Machine-learning estimates, not calculations

estimated HSE06 run on monoclinic HfO2, O_i defect directly beside In occupying one Hf site (remark: shallow levels aren't counted) finished: distance of the +2/+1 level below the conduction band = 5.35 eV
ML-estimated HSE06 run on 2H-WSe2, Re substituting for W immediately neighbouring one Hf atom in place of a host W atom (remark: shallow levels aren't counted) finished: energy of the 0/-1 transition below the conduction band bottom = 1.25 eV
ML-HSE06 run on 3C-SiC in F-43m, Al_Si-Co_Si pair (remark: shallow levels aren't counted) finished: CBM-referenced depth of ε(0/-1) = 1.05 eV
ML-HSE06 run on rutile TiO2 in P42/mnm, first-neighbour pair formed by Cu at an interstitial site and substitutional Zn on the Ti site (remark: shallow levels aren't counted) finished: charge transition level (+1/0) below the conduction band minimum = 2.81 eV
ML-estimated HSE06 run on hafnon (hafnium silicate), Al-on-Si substitution complexed with interstitial vanadium (remark: shallow levels aren't counted) finished: trap depth Ec − Et (+2/+1) = 4.31 eV
ML-HSE06 run on monoclinic ZrO2, single Li interstitial and one W atom in place of a host Zr atom on neighbouring sites (remark: shallow levels aren't counted) finished: -1/-2 thermodynamic level below the CBM = 0.05 eV